formula & symmetry & case & functional & remark & defect formation energy E^f for a mid-gap Fermi level [eV] \\
\hline
BiAlCrO$_{6}$ & R3m, No. 160 & vacancy on the O sublattice, at the allowed chemical potentials that minimize its formation energy & ML-r²SCAN with HSE06 band edges & further charges may be stable & 0.19 \\
Er3CuSnS7 & P63 & interstitial P, in the growth that favours it most & ML-r²SCAN with HSE06 band edges & further charges may be stable & 2.69 \\